- tetragonal LaIr2Sb in I4_1/amd, #141: ML-r2SCAN total solar absorptance of an opaque surface 47.2 %
- monoclinic CaY2PdO6 in P2_1/c, #14: ML-r2SCAN shifted to the HSE06 gap lowest photon energy with direct absorption coefficient α_dir ≥ 10 μm⁻¹ 3.98 eV
- tetragonal Sr2FeAgC in P4/mmm, #123: ML-r2SCAN volume-normalized absorption cross section of a small nanosphere in water (400–700 nm) 22.7 μm²/μm³
- monoclinic Zr3Ni4As4 in Pm, #6: ML-r2SCAN (remark: probably metallic, and in good metals electrons carry most of the heat) minimum phonon thermal conductivity 1.02 W/m-K
- MgGa2SiO6 in R3: ML-r2SCAN highest LO frequency of the IR-active modes 836 cm-1
- Li2CaYO4 in I-42m: ML-r2SCAN+U shifted to the HSE06 gap refractive index at a wavelength of 589 nm 2.01
- rhombohedral KLaO2 (10-14) grown on orthorhombic Ag2BaSnSe4 (001): ML-r2SCAN+rVV10 with HSE06 band edges conduction band offset ΔEc (positive if lower in Ag2BaSnSe4) 3.13 eV
- Pm-3m ScAl3(111) on Pnna GeAsSe(001): ML-r2SCAN+rVV10 with HSE06 band edges (remark: this method failed a lab check) EF − Ev at the interface 1.33 eV
- RuSe2 in Pa-3, (210) surface: ML-r2SCAN predicted Eg(surface) 0.05 eV
- hexagonal BaRu2 in P6_3/mmc, #194: ML-r2SCAN density of states at the Fermi energy 0.95 per eV per atom
- Zr2Ag5AlB2 in P4/mbm: ML-r2SCAN unscreened Drude plasma energy 3.54 eV
- TlHf2(PO4)3 in R-3: ML-r2SCAN hole effective mass along c 7.7 mₑ
- TaAl2Pt5 in I4/mmm: ML-r2SCAN longitudinal speed of sound 4.62 km/s
- tetragonal EuZnGe3 in I4mm, #107: ML-r2SCAN density ρ 7.02 g cm⁻³
- cubic Cd3ZnS4 in P-43m, #215, S antisite on the Zn site (S_Zn), under the most favorable growth conditions for the defect: ML-r2SCAN+rVV10 with HSE06 band edges (remark: further charges may be stable) defect formation energy at the valence band maximum (q = +1) 1.37 eV
- orthorhombic HgZn2O3 in Fdd2, #43: ML-r2SCAN density of states at the Fermi energy 0.0109 per eV per atom
- BaW2RhIn in P4/mmm: ML-r2SCAN universal anisotropy factor AU 1.15
- orthorhombic Fr2KCoF6 in Immm, #71: ML-HSE06 predicted band-gap energy (incl. SOC) 4.07 eV
- orthorhombic PdW3 in Immm, #71: ML-r2SCAN bulk modulus (K) 297 GPa
- tetragonal W4ReSi10 in I4/m, #87: ML-MS2 net magnetization 0.000 μB/atom
- cubic Sc3Li in Pm-3n, #223: ML-r2SCAN E_coh (SOC) 3.32 eV atom⁻¹
- tetragonal CsKP2N4 in I-42d, #122: ML-r2SCAN maximum e31,f of a clamped film 0.249 C/m2
- C12F8O2 in P21/c: ML-r2SCAN+rVV10 shifted to the HSE06 gap refractive index at a wavelength of 589 nm 2.00
- rhombohedral BaMg12Cu6 in R-3m, #166: ML-r2SCAN unscreened Drude plasma energy 4.15 eV